Compound & Space group & Functional & Predicted energy band gap [eV] \\
\hline
Mg₄AlSn & P4/mmm & ML-DFT (r2SCAN) & 0.00 \\
Sr₂CaF₆ & P2₁/c & ML-DFT (r2SCAN) & 7.62 \\
Cs₃Sc₃NpS₈ & R-3m & ML-r²SCAN+rVV10 & 1.21 \\
RhPt₃Ga & Cmcm & ML-DFT (r2SCAN) & 0.00 \\